Surrogate-model predictions

Calculations on the (Re_Hf–S_O) defect complex in orthorhombic HfO2 in Pca21 with estimated HSE06 yield a binding energy (positive if they attract) (between neutral defects) of 0.76 eV.

With surrogate HSE06, we obtain for the (Zr_Al–C_i) defect complex in 2H-AlN a binding energy (positive if they attract) (Zr_Al(+1) + C_i(+4) → Zr_Al–C_i(+5)) of -1.99 eV.